Estimated by a model fitted to DFT

wurtzite AlN (space group P63mc), Li_i-N_i pair by ML-estimated HSE06 (remark: shallow levels aren't counted) => 0/-2 level relative to the VBM 4.38 eV
monoclinic HfO2, H_i interstitial beside interstitial Cu by surrogate HSE06 (remark: shallow levels aren't counted) => ε(+2/0) referenced to the valence band edge 3.64 eV
monoclinic ZrO2 (space group P21/c), Al_Zr-Ta_Zr pair by ML-predicted HSE06 (remark: shallow levels aren't counted) => (+1/0) level measured from the valence band maximum 0.71 eV
beta-SiC, nearest-neighbour configuration of the N_i defect and Pd occupying one C site by estimated HSE06 (remark: shallow levels aren't counted) => transition level above valence band (+1/0) 1.27 eV
θ-Al2O3, Zr on the Al site beside substitutional Hf on the Al sublattice by estimated HSE06 (remark: shallow levels aren't counted) => (+1/0) level measured from the valence band maximum 4.88 eV
Hf0.5Zr0.5O2 in hafnia's polar orthorhombic form, with Hf and Zr in alternate (001) planes, first-neighbour pair formed by Ta on the Zr sublattice and Zr at an interstitial site by ML-estimated HSE06 (remark: shallow levels aren't counted) => energy of the 0/-1 transition above the valence band top 4.75 eV